Q: What does ML-r2SCAN+rVV10 give for Pnma MgB4(101) on Fm-3m BaTe(100)?
A: The interface dipole is 0.2 eV.

Q: What does ML-r2SCAN+rVV10 give for Sr$_2$Nb$_2$O$_7$ (010) (Cmc2$_1$)/CaF$_2$ (111) (Fm-3m)?
A: The interface dipole is 0.0 eV.